# Neural-network predictions for materials that may not exist

1. (11-20) K2AuZn surface (R3m, rhombohedral): ML-r²SCAN surface energy σ 0.23 J m⁻²
2. (11-1) BeMoGaGe3 surface (C2, monoclinic): ML-r²SCAN surface energy σ 1.23 J m⁻²
3. (010) NaSrAu3 surface (Cmcm, orthorhombic): ML-r²SCAN surface energy σ 0.50 J m⁻²
4. (110) Ba3Cu4Ag2S12 surface (P4_2/mnm, tetragonal): ML-r²SCAN surface energy σ 0.38 J m⁻²
5. (11-26) Na12CaO7 surface (R-3, rhombohedral): ML-r2SCAN+rVV10 surface energy σ 0.61 J m⁻²
6. Cs6InSb3 (P21/m), (001) surface: ML-r2SCAN+rVV10 surface energy σ 0.28 J m⁻²
7. (111) Mn7Be4Co16Si4Mo surface (P4/mmm, tetragonal): ML-r²SCAN surface energy σ 2.71 J m⁻²
8. (501) U5As4Br surface (I4/m, tetragonal): ML-r2SCAN+rVV10 surface energy σ 1.07 J m⁻²
9. (123) Li2BeSiO4 surface (I-4, tetragonal): ML-r²SCAN surface energy σ 1.37 J m⁻²
10. (11-20) Pa2Ge2TeHg surface (R3m, rhombohedral): ML-r2SCAN+rVV10 surface energy σ 1.13 J m⁻²
11. (021) MoGa3 surface (Pmmn, orthorhombic): ML-r²SCAN surface energy σ 1.40 J m⁻²
12. (001) MoRu3Al6Si2 surface (P4/nmm, tetragonal): ML-GGA-PBEsol surface energy σ 1.66 J m⁻²
13. (010) CuHgSCl surface (Pca2_1, orthorhombic): ML-r2SCAN+rVV10 surface energy σ 0.30 J m⁻²
14. (100) B8O surface (C2/m, monoclinic): ML-GGA-PBEsol surface energy σ 2.62 J m⁻²
15. (100) CsYP2Se6 surface (I4/mmm, tetragonal): ML-r2SCAN+rVV10 surface energy σ 0.27 J m⁻²
16. (103) Sr3Zn9In2 surface (Immm, orthorhombic): ML-r²SCAN surface energy σ 0.76 J m⁻²
17. (213) MgIrIn4 surface (I4/mcm, tetragonal): ML-r²SCAN surface energy σ 0.83 J m⁻²
18. (101) HgAl4 surface (Cmcm, orthorhombic): ML-r²SCAN surface energy σ 0.55 J m⁻²
19. (101) Ga2BiMo surface (I-42d, tetragonal): ML-r2SCAN+rVV10 surface energy σ 1.01 J m⁻²
20. (110) Gd4MnCd2Cu2O13 surface (C2/c, monoclinic): ML-r2SCAN+rVV10 surface energy σ 1.39 J m⁻²
21. MgZrIn6 (P4/mmm), (211) surface: ML-r²SCAN surface energy σ 0.60 J m⁻²
22. (30-2) BeIn4Sb4Te surface (Cm, monoclinic): ML-r2SCAN+rVV10 surface energy σ 0.56 J m⁻²
23. (100) CaIn2O4 surface (Pnma, orthorhombic): ML-r²SCAN surface energy σ 1.25 J m⁻²
24. Y12Nb8Al2Sb3S15 (P3m1), (01-11) surface: ML-r²SCAN surface energy σ 1.08 J m⁻²